{"compound": "LuVO4(100)/Mg2SiO4(010)", "method": "ML-r2SCAN+rVV10 with HSE06 band edges", "valence band offset ΔE_v (positive if lower in Mg2SiO4) [eV]": -0.18}
{"compound": "ScAlN2(100) [wurtzite (11-20)]/TlCl(110)", "method": "ML-r2SCAN+rVV10 with HSE06 band edges", "valence band offset ΔE_v (positive if lower in TlCl) [eV]": 0.68}
{"compound": "BaTe2(112)/BaO(100)", "method": "ML-r2SCAN+rVV10 with HSE06 band edges", "valence band offset ΔE_v (positive if lower in BaO) [eV]": 1.79}
{"compound": "Tl2PtCl6(111)/As2O5(110)", "method": "ML-r2SCAN+rVV10 with HSE06 band edges", "valence band offset ΔE_v (positive if lower in As2O5) [eV]": 0.99}
{"compound": "PbSe(100)/InNbO4(11-1)", "method": "ML-r2SCAN+rVV10 with HSE06 band edges", "valence band offset ΔE_v (positive if lower in InNbO4) [eV]": 3.31}
{"compound": "Cu3TaSe4(110)/tetragonal ZrO2(100), fit 2", "method": "ML-r2SCAN+rVV10 with HSE06 band edges", "valence band offset ΔE_v (positive if lower in ZrO2) [eV]": 2.63}
{"compound": "SiO2(101) (I-42d)/Bi2O2S(110)", "method": "ML-r2SCAN+rVV10 with HSE06 band edges", "valence band offset ΔE_v (positive if lower in Bi2O2S) [eV]": -3.36}
{"compound": "P-3m1 BaMg2Bi2(10-11) on I-42d CuInS2(101)", "method": "ML-r2SCAN+rVV10 with HSE06 band edges", "valence band offset ΔE_v (positive if lower in CuInS2) [eV]": 1.22}
{"compound": "P4mm PbTiO3(100) on I-42d CuInS2(110)", "method": "ML-r2SCAN+rVV10 with HSE06 band edges", "valence band offset ΔE_v (positive if lower in CuInS2) [eV]": -1.24}
{"compound": "P-3m1 SrMg2Sb2(0001) on R-3c LaAlO3(11-20)", "method": "ML-r2SCAN+rVV10 with HSE06 band edges", "valence band offset ΔE_v (positive if lower in LaAlO3) [eV]": 3.91}
{"compound": "Ag2SeO4(001)/BiI3(0001)", "method": "ML-r2SCAN+rVV10 with HSE06 band edges", "valence band offset ΔE_v (positive if lower in BiI3) [eV]": 0.22}
{"compound": "MgF2(100)/cubic ZrO2(111)", "method": "ML-r2SCAN+rVV10 with HSE06 band edges", "valence band offset ΔE_v (positive if lower in ZrO2) [eV]": -3.11}